{"formula": "C8H4F3N", "sg": "P21/c", "case": "Se on F's site", "xc": "ML-hybrid DFT (HSE06)", "remark": "further charges may be stable", "(+1/0) level relative to the valence band maximum [eV]": 1.32}
{"formula": "BeO₄Zn₃", "sg": "I-42m", "case": "antisite Zn on the O sublattice (Zn(O))", "xc": "ML-r2SCAN+rVV10 with HSE06 band edges", "remark": "further charges may be stable", "(+1/0) level relative to the valence band maximum [eV]": 2.77}
{"formula": "ordered BaSe₀.₈S₀.₂", "sg": "Immm", "case": "substitutional Pm on the Ba site (Pm(Ba))", "xc": "ML-r2SCAN+rVV10 with HSE06 band edges", "remark": "further charges may be stable; 4f levels left out", "(+1/0) level relative to the valence band maximum [eV]": 2.82}
{"formula": "O₅WZn₂", "sg": "C2/c", "case": "substitutional Cl on the O site (Cl(O))", "xc": "ML-hybrid DFT (HSE06)", "remark": "further charges may be stable", "(+1/0) level relative to the valence band maximum [eV]": 3.33}
{"formula": "CdSe", "sg": "F-43m", "case": "Se on Cd's site", "xc": "ML-hybrid DFT (HSE06)", "remark": "further charges may be stable", "(+1/0) level relative to the valence band maximum [eV]": 0.51}
{"formula": "C₂CuN₃", "sg": "Cmcm", "case": "substitutional Zn on the Cu site (Zn(Cu))", "xc": "ML-r2SCAN+rVV10 with HSE06 band edges", "remark": "further charges may be stable", "(+1/0) level relative to the valence band maximum [eV]": 2.54}
{"formula": "CTe", "sg": "R3m", "case": "antisite Te on the C sublattice (Te(C))", "xc": "ML-r2SCAN+rVV10 with HSE06 band edges", "remark": "further charges may be stable", "(+1/0) level relative to the valence band maximum [eV]": 0.68}
{"formula": "AsFrNa₂S₄", "sg": "I-42m", "case": "vacancy on the S sublattice (V(S))", "xc": "ML-DD-RSH-CAM", "remark": "further charges may be stable", "(+1/0) level relative to the valence band maximum [eV]": 1.50}
{"formula": "AgCd2AlTe4", "sg": "I-42m", "case": "Al on Cd's site", "xc": "ML-r2SCAN+rVV10 with HSE06 band edges", "remark": "further charges may be stable", "(+1/0) level relative to the valence band maximum [eV]": 1.80}
{"formula": "Ba₂F₁₀Zn₃", "sg": "C2/m", "case": "substitutional S on the F site (S(F))", "xc": "ML-hybrid DFT (HSE06)", "remark": "further charges may be stable", "(+1/0) level relative to the valence band maximum [eV]": 2.27}
{"formula": "MgSnP14", "sg": "Pnma", "case": "Sb on Sn's site", "xc": "ML-DD-RSH-CAM", "remark": "further charges may be stable", "(+1/0) level relative to the valence band maximum [eV]": 1.53}
{"formula": "C7H9NO3", "sg": "P212121", "case": "interstitial H", "xc": "ML-r2SCAN with HSE06 band edges", "remark": "further charges may be stable", "(+1/0) level relative to the valence band maximum [eV]": 2.54}